Machine-learned estimates follow: all values approximate what the named method would give, and none is a calculation or measurement. Some random noise has been added.

Within estimated r2SCAN, the interface segregation energy (referenced to the dopant inside the semiconductor, negative if the best interface site attracts it) for the C-on-Si substitution at the buried interface of HfIr3 (relaxed from COD 1522740)-covered Si(111) (remark: an idealized interface) comes to -0.8 eV.
The predicted segregation energy (best interface site versus semiconductor bulk, negative values favour pile-up) for one Co atom in an interstitial position located at the Si(110)/Os (hcp) boundary (remark: an idealized interface), using estimated r2SCAN, is -2.2 eV.
For Ca5Ge3 on SiGe(001) with one Al atom in an interstitial position at the interface (remark: an idealized interface), we find the estimated r2SCAN segregation energy (best interface site versus semiconductor bulk, negative values favour pile-up) to be about -1.6 eV.
What does estimated r2SCAN give for the segregation energy (final minus initial energy as the dopant leaves the semiconductor interior for the best interface site) of a single Na interstitial at an interface site in the Au/Ge(111) stack (remark: an idealized interface)? about -0.84 eV.
Next is Se substituting for Si sitting between the HfNi2Si2 (relaxed from COD 1539240) film and the Si(111) surface (remark: an idealized interface), where estimated r2SCAN puts the interface segregation energy at -2.7 eV.
The segregation energy (best interface site versus semiconductor bulk, negative values favour pile-up) obtained with estimated r2SCAN for interstitial Sc at the plane of contact between Lu and Si(111) (remark: an idealized interface) is -2.5 eV.
The estimated r2SCAN value of the segregation energy for interstitial Fe at the interface between La and Si(110) (remark: an idealized interface) is -2.7 eV.
The value we adopt for the estimated r2SCAN segregation energy (dopant energy at the best interface site minus that inside the semiconductor) of substitutional Sn placed at the Nb4N5-on-Si(001) interface (remark: an idealized interface) is -0.4 eV.
System: an interface between V3Ge and Si(001) containing an interstitial C atom (remark: an idealized interface); functional: estimated r2SCAN; segregation energy (best interface site versus semiconductor bulk, negative values favour pile-up): about -1.41 eV.
The segregation energy per atom (most stable interface position minus a position inside the semiconductor) that estimated r2SCAN assigns to S on a host lattice site at the EuSi2/Si(110) interface (remark: an idealized interface) is -3.95 eV.
Our estimated r2SCAN estimate of the segregation energy (energy change on moving the dopant from inside the semiconductor to its most stable interface site) for a single Be atom replacing Si at the interface of Si(001) with an overlayer of Hf (hcp) (remark: an idealized interface) is -2.4 eV.
As for an extra Ru atom between lattice sites placed at the Pt-on-Ge(001) interface (remark: an idealized interface), the dopant segregation energy (positive if the dopant prefers the semiconductor interior to every interface site) with estimated r2SCAN comes out at -2.0 eV.
At the estimated r2SCAN level, the segregation energy (negative when the best interface site is more stable than a site inside the semiconductor) for the PtGe2/Si(110) heterointerface hosting Mn at an interstitial site (remark: an idealized interface) is -1.79 eV.
